the Pt3Nb/amorphous Al2O3 interface was studied in ML-r2SCAN meta-GGA (remark: a learned potential made the glass; this method failed a lab check), where its metal gate effective work function equals 4.89 eV. A Te dopant on an As site in SnAs2N4 [Cmm2, orthorhombic] was studied in an ML model of the study of a defect (r2SCAN+rVV10, against HSE06's band edges, with one trapped carrier's self-interaction removed) (remark: further charges may be stable), where its ΔEf of the defect at midgap under optimal growth conditions for its formation equals 1.50 eV. C6H4RbN3O3S [P212121] was studied in ML-r2SCAN+rVV10, where its effective mass of electrons equals 9.9 mₑ. Within ML-r2SCAN meta-GGA, WRh3/Ge(111) is found to have an energy per unit interface area of 0.22 J/m². C6H4N3Cl(02-1) surface [P-1, triclinic] was studied in ML-r2SCAN+rVV10, where its ionisation energy equals 6.13 eV. Within ML-HSE06 hybrid DFT, a N dopant on an O site in TiSr2O3F2 [P4/nmm, tetragonal] (remark: further charges may be stable) is found to have a (0/-1) charge transition level above the VBM of 1.87 eV. As4Ge20Se8Te68 glass was studied in an ML model of a learned potential, where its density equals 5.23 g/cm³. cubic LiBr(110) on fluorite ThO2(110), coincidence cell 3 was studied in ML-r2SCAN+rVV10 with HSE06 band edges, where its valence-band edge of the film above that of the substrate equals 0.70 eV. Within ML-HSE06 + SOC, In0.125Al0.8125Ga0.0625N/Al0.375Ga0.625N on In0.0625Al0.9375N(0001) (remark: this method failed a lab check) is found to have a valence-band edge of the first layer above that of the second layer of -0.15 eV. AgRuS3 [P-3m1] was studied in ML-r2SCAN+rVV10, where its formation energy per atom equals -0.27 eV atom⁻¹. CuMn2Mg5SrBa8 [C2/m, monoclinic] was studied in ML-r2SCAN meta-GGA, where its ħω_p equals 1.61 eV. Pd8HfSb2 [Immm, orthorhombic] was studied in ML-r2SCAN meta-GGA, where its bulk modulus B0 equals 155 GPa. Within ML-r2SCAN meta-GGA, YZn2PN4 [Pmn21, orthorhombic] (for T = 300 K) is found to have an isotopically pure lattice thermal conductivity of 10.9 W m-1 K-1. cubic InSb(110) on orthorhombic Pb2OClF(010) was studied in ML-r2SCAN+rVV10 with HSE06 band edges, where its valence-band edge of the film above that of the substrate equals 2.66 eV. Within ML-r2SCAN meta-GGA, the Ti3Bi/amorphous ZrO2 interface (remark: a learned potential made the glass; this method failed a lab check) is found to have a metal gate effective work function of 3.72 eV. Ni2SrH2 [P6/mmm, hexagonal] was studied in ML-PBEsol + SOC, where its bulk resistivity at room temperature equals 16.0 uOhm cm. Within ML-HSE06 hybrid DFT, Mg0.47Al0.31Si0.22O1.375 glass (remark: a learned potential made the glass) is found to have an estimated bandgap with tail states of 5.06 eV. The (110) surface of Mg24PN15 [C2] (from the bulk band edges) was studied in ML-r2SCAN meta-GGA, where its ionisation energy equals 3.86 eV. Within ML-r2SCAN meta-GGA, Sc4Cs2Sb4ON [P4/mmm, tetragonal] is found to have a bulk modulus B0 of 36.9 GPa. Within ML-r2SCAN+rVV10, HfGeF8 [Pbcm] (remark: without LO-TO splitting) is found to have a top zone-centre optical mode of 764 cm^-1. N vacancy in Ba2NbN3 [C2/c] was studied in ML-DD-RSH-CAM (remark: further charges may be stable), where its (+1/0) charge transition level above the VBM equals 2.78 eV. SnAl2S [Pnna, orthorhombic] was studied in ML-r2SCAN meta-GGA, where its effective mass of electrons equals 0.35 mₑ. Within ML-r2SCAN with HSE06's shift, Ba0.68B0.32OxNy glass (N/(N+O) = 0.5) (remark: a learned potential made the glass; this method failed a lab check) is found to have an estimated Tauc bandgap Eg of 2.97 eV. AgIrCs2H6 [P-3m1, trigonal] was studied in ML-r2SCAN meta-GGA, where its formation energy per atom equals -0.32 eV atom⁻¹.